Rh2CuAl4 (R-3m), Cu and Rh on each other's sites, charge: 0
functional: ML-r²SCAN
energy to exchange two nearby atoms: 0.21 eV